YSi/a-ZrO2 stack
functional: ML-DFT (r2SCAN)
remark: a learned potential made the glass; this method failed a lab check
Φm,eff: 3.61 eV

Ca2 Ga1 Rh1(11-20) surface [R3m, rhombohedral]
functional: ML-DFT (r2SCAN)
workfunction: 3.09 eV

Li8 Mg1 Ni1 [I4/m, tetragonal]
functional: ML-DFT (r2SCAN)
shear modulus μ: 8.1 GPa

B1 KH
functional: ML-r2SCAN+rVV10
average electron effective mass: 0.54 m₀

AuAl2(111)/ML ZrNCl
functional: ML-r2SCAN+rVV10 with HSE06 band edges
remark: this method failed a lab check
n-type Schottky barrier: 0.11 eV

Br2 Te3 [Immm, orthorhombic]
functional: ML-hybrid DFT (HSE06)
estimated bandgap energy: 0.06 eV

HfPd7Au4 [R-3m]
functional: ML-DFT (r2SCAN)
K0: 171 GPa

Ga2 Rh2 Sm1(112) surface [P4/nmm, tetragonal]
functional: ML-DFT (r2SCAN)
surface energy per unit area: 1.41 J/m^2